Compound & Space group & Method & B/G \\
\hline
NbSn & Pmc2$_{1}$ & ML-r2SCAN & 2.3 \\